Surrogate-model predictions for materials that may not exist (not simulated directly)

Compound	Symmetry	Theory	Result
monoclinic Ga3AuO6	P2_1/c	ML-DFT-r2SCAN	total (electronic + ionic) dielectric constant 12.8
trigonal Ti3Sc2Si2O13	P312	ML-DFT-r2SCAN	electronic part of the relative permittivity (εel) 4.52
Si19C4	P-43n	ML-DFT-r2SCAN	average linear thermal expansion coefficient at room temperature 3.3 10⁻⁶/K
trigonal Ca2Eu2O2SeS	P3m1	ML-DFT-HSE06	predicted E_gap 1.39 eV